At the ML-r²SCAN+rVV10 level, Fm-3m ScSb(100) on I41/a BaWO4(001), fit 2 shows an interface dipole of 1.15 eV.
According to ML-r²SCAN+rVV10, SnF$_{4}$ (001) (I4/mmm) deposited on Ba$_{3}$TiS$_{5}$ (001) (I4/mcm) has an interface dipole of 2.73 eV.
According to ML-r²SCAN+rVV10, AlP (110) (F$\bar{4}$3m) deposited on CuAlSe$_{2}$ (101) (I$\bar{4}$2d) has an interface dipole of -0.03 eV.
At the ML-r²SCAN+rVV10 level, I4/mmm Gd2BiO2(001) on Cmm2 V2MoO8(010) shows an interface dipole of -2.58 eV.